sodium antimonate/Ba0.5Pb0.5ZrO3 interface, coherently strained to (001)-oriented KTaO3 / an ML model of a dielectric-dependent hybrid with spin–orbit coupling (remark: this method failed a lab check) / electron barrier from the first layer into the second 2.41 eV
Ta2Ti2O9 in P2/m / ML-G0W0 with spin-orbit coupling / predicted band gap 3.90 eV